Output of a DFT surrogate (not first-principles results).

Task: estimate the ML-r²SCAN result for Sr2ScAlVN5 (P3m1).
Answer: E_f -1.39 eV per atom

Q: What does ML-r²SCAN give for Ni4HfCo5 intermetallic (P4/mmm)?
A: The E_f is -0.07 eV per atom.